We used a machine-learned model to estimate what the named method would give for every value below; these are not calculations or measurements. Some random noise has been added.

Surrogate DFT-HSE06 | interstitial Nb next to interstitial Ti in wurtzite BeO (P63mc) | binding energy (positive if they attract) (between neutral defects) | about 1.0 eV
Next is Cl on P's site next to Si on P's site in zinc-blende InP (F-43m), where surrogate DFT-HSE06 puts the binding energy for neutral defects (positive = bound) at 1.79 eV.
For the complex formed by tantalum at an interstitial site and a bismuth substitutional on phosphorus in 3C-GaP, the pairing energy (neutral defects, energy released on pairing) expected from surrogate DFT-HSE06 is 0.4 eV.
Here the association energy (neutral pair from neutral constituents, positive = bound) for the Hf_In-Si_O associate in ZnGaInO4 (P2/m, ordered mixed crystal) is given by surrogate DFT-HSE06 as -0.2 eV.
The surrogate DFT-HSE06 prediction for the binding energy (positive if they attract) (between neutral defects) of a P–O defect pair (P(S)–O(S)) in 2H-WS2 (P63/mmc, No. 194) is about 0.3 eV.
This section concerns the Y-Pt pair (Y_Cu–Pt_i) in Cu2O (Pn-3m), whose complex binding energy for neutral pair from neutral constituents (energy cost of separating the pair) in surrogate DFT-HSE06 is 1.3 eV.
[surrogate DFT-HSE06] The pairing energy (neutral defects, energy cost of separating the pair) for the complex formed by a carbon dopant on an oxygen site and a bismuth dopant on an oxygen site in rutile tin dioxide is 1.92 eV.
For O on S's site next to Si on W's site in 2H-WS2 (P63/mmc), we find the surrogate DFT-HSE06 pair binding energy (neutral defects, positive = bound) to be about 0.4 eV.
Q: What is the surrogate DFT-HSE06 binding energy (positive if they attract) (between neutral defects) for a defect pair of a magnesium-for-boron substitution and a boron-site vacancy in zinc-blende BN? A: 1.12 eV.
The surrogate DFT-HSE06 data give the pairing energy (neutral defects, isolated defects minus complex) for a Cl–Cu defect pair (Cl_i–Cu_i) in cubic zinc sulfide as about 3.4 eV.
Q: What is the surrogate DFT-HSE06 binding energy (positive if they attract) (between neutral defects) for Br on Se's site next to Li on Zn's site in zinc-blende ZnSe (F-43m)? A: 2.7 eV.
Our surrogate DFT-HSE06 estimate of the binding energy of the complex (neutral defects, positive if bound) for interstitial Au next to interstitial Mn in HfSiO4 (I41/amd) is 2.9 eV.
Result for the Fe_Cd-Zn_Cd complex in cadmium(II) telluride (CdTe), surrogate DFT-HSE06 level, binding energy (positive if they attract) (between neutral defects): about 0.54 eV.
